Values estimated by a neural network for known or invented materials (not first-principles results).

With ML-DFT-r2SCAN, we obtain for ZnGa32Fe4Si3Au8 in P2/m a minimum plasma frequency of 2.11 eV. Calculations on orthorhombic La3Zn3In2 in #63 with ML-DFT-r2SCAN yield a minimum plasma frequency of 1.84 eV. Calculations on tetragonal MgAl2SiN4 in #121 with ML-DFT-r2SCAN yield a largest electromechanical coupling k_t² of 1.51 %. With ML-r²SCAN+rVV10, we obtain for monoclinic PtTeO4 in #12 an elastic constant C33 of 188 GPa. Calculations on trigonal AgAsSeO6 in #163 with ML-r²SCAN + SOC yield a valence-band spin-splitting coefficient α of 0.0000 eV Å. Calculations on Al42Zn14IrRh8 in Fddd with ML-DFT-r2SCAN yield a ρλ figure of merit along the worst transport axis of 25.0 ×10⁻¹⁶ Ω m². With ML-r²SCAN+rVV10, we obtain for Hg3UCl6 in C2/c a formation energy E_f calculated with spin–orbit coupling (SOC) of -1.36 eV/atom. With ML-DFT-r2SCAN, we obtain for CrSnS2 in P1 an energy separation to the next conduction band of the same spin of 0.13 eV. With ML-DFT-r2SCAN, we obtain for tetragonal Ca2AuSnS4 in #121 (remark: probably metallic, and in good metals electrons carry most of the heat) a minimum phonon thermal conductivity of 0.447 W m-1 K-1. With ML-DFT-r2SCAN, we obtain for triclinic AuNbSe4 in #2 an interband part of Im ε(ω) at a photon energy of 2 eV of 10.0. With ML-r²SCAN+rVV10 shifted to the HSE06 gap, we obtain for Cs2SnCl6 in Fm-3m a reciprocal dispersive power of 35.8. With ML-r²SCAN+rVV10, we obtain for rhombohedral SiHf2S4 in #160 an elastic constant C11 of 153 GPa. Calculations on monoclinic Sr9Mn2Al3O12F11 in #10 with ML-r²SCAN+U and HSE06 yield an electronic contribution to the polarizability of 44.3 Å³ per formula unit. Calculations on Bi on Te's site in MgBeTe2 in Pna21 with ML-r²SCAN+rVV10, against HSE06's band edges yield a deepest defect transition level, from the nearer of the VBM and CBM of 1.19 eV. Calculations on orthorhombic Ca2MgAs2 in #72 with ML-r²SCAN+rVV10 yield a Debye-averaged speed of sound of 3.11 km/s. With ML-r²SCAN+rVV10 and r²SCAN, we obtain for monoclinic Rb2Te3 in #9 an E_b (electron polaron) of 12 meV. With ML-DFT-r2SCAN, we obtain for Cu2SnTe3 in P21 an elastic modulus of 58 GPa. Calculations on monoclinic LaYCr4Ag2O16 in #10 (at 300 K) with ML-DFT-r2SCAN yield a constant-volume heat capacity of 2.26 MJ/(m³ K). Calculations on triclinic PdPt6B3 in #1 with ML-DFT-r2SCAN yield a total DOS at the Fermi energy of 0.339 per eV per atom. Calculations on monoclinic Ba2In3Ga in #8 with ML-DFT-r2SCAN yield an interband part of Im ε(ω) at a photon energy of 0.5 eV of 24.6. With ML-DFT-r2SCAN, we obtain for Sr2Pt3Sn4Ga in P-4m2 a width of the photon-energy range with hyperbolic dispersion of 0.000 eV. With ML-DFT-r2SCAN, we obtain for orthorhombic Ni2Rh2B in #65 a width of the photon-energy range with hyperbolic dispersion of 0.000 eV. With ML-DFT-r2SCAN, we obtain for monoclinic ScMoWN3O3 in #4 a pressure coefficient of the band gap dE_g/dP of -1 meV/GPa. Calculations on tetragonal TiVMnCo in #99 with ML-DFT-r2SCAN yield an interband part of Im ε(ω) at a photon energy of 1.25 eV of 23.1.